# Predictions of a model fitted to DFT for possibly hypothetical materials

Pt$_{3}$Re in contact with amorphous ZrO$_{2}$ / ML-r2SCAN (remark: a learned potential made the glass; this method failed a lab check) / effective gate work function φ$_{m}$,eff: 4.83 eV